Rough figures, taken from calculations and perturbed at random.

We report the approximate r2SCAN+rVV10 with HSE06 band edges VBM of Y2GeO5 relative to La2SiO5 for a monoclinic Y2GeO5(20-1)/monoclinic La2SiO5(010) stack as -0.53 eV.
For interstitial zinc (Zn(i)) diffusion in bixbyite Y2O3 (neutral) (remark: In r2SCAN a form with the displaced host atom further from the guest, or the host further rearranged, lies up to 0.4 eV below the lowest compact form), the E_m (3D) at the approximate DFT-r2SCAN level of theory is about 0.28 eV.
For InSe on SnS, the CBM of InSe relative to SnS expected from approximate r2SCAN+rVV10 with HSE06 band edges is -0.75 eV.
If approximate DFT-r2SCAN is used for interstitial silicon (Si(i)) diffusion in α-quartz GeO2 (+4 charge state) (remark: The lowest form's or the saddle's largest moves, in the smaller cell and then in HSE06, add up to over 0.8 Å, so HSE06's value is less sure), the resulting upper bound on the 3D migration barrier is 1.84 eV.
Approximate DFT-r2SCAN diffusional activation energy for the copper–vacancy pair moving on the gold sublattice in fcc Au: 1.31 eV.
The approximate DFT-r2SCAN functional places the Gibbs free energy of grain boundary segregation for the Ni(Sb) alloy at 600 K at -0.83 eV.
Property: partitioning energy (bulk Ge minus bulk Si); system: B substituting for Ge or Si at the Ge/Si(001) heterointerface (sheet concentration of 1.69×10¹⁴ atoms/cm²); approximate DFT-r2SCAN value: about -0.47 eV.
Approximate DFT-r2SCAN puts the solute-vacancy binding energy (positive = attractive) for Co migration by the vacancy mechanism in Ru (P63/mmc, hcp, on Ru's site, paired with a vacancy of Ru) at about 0.16 eV.
With exchange and correlation described by approximate DFT-r2SCAN, the energy of the highest saddle point for an impurity jump for the nitrogen–vacancy pair moving on the selenium sublattice in zinc blende ZnSe (-1 charge state) is 2.7 eV.
At the approximate DFT-HSE06 level, the (0/+) charge transition level below the CBM for the Mg(Si)-H(i) associate in 4H-SiC is about 2.90 eV.
We report the approximate DFT-r2SCAN Gibbs free energy of grain boundary segregation for the Ti(Ni) alloy at 550 K as -0.48 eV.
Within the approximate DFT-r2SCAN approximation, the segregation energy normalised per defect for a Σ5(310) tungsten grain boundary with co-segregated interstitial silicon (site 1) and interstitial carbon (site 3) takes the value -1.3 eV.
In this work, the minimum energy found with respect to the nearest pair for charge -2 and defect–defect distance 3.85 Å for the B(Si)-B(Si) associate in Si-I at the approximate DFT-r2SCAN level is -0.5 eV.
The value we adopt for the approximate DFT-HSE06 binding energy E_b for neutral pair from neutral constituents (positive = bound) of the Cd(Ga)-Cd(Ga) associate in hexagonal GaN is about 0.00 eV.
If you need the binding energy E_b for neutral pair from neutral constituents (positive = bound) for As on Te's site next to In on Cd's site in zinc-blende CdTe (F-43m), approximate DFT-HSE06 gives about 1.9 eV.
For the In0.5Al0.5As/In0.875Ga0.125P heterojunction grown on InP(001), the CBM of In0.875Ga0.125P relative to In0.5Al0.5As expected from approximate HSE06 with spin–orbit coupling is -0.33 eV.
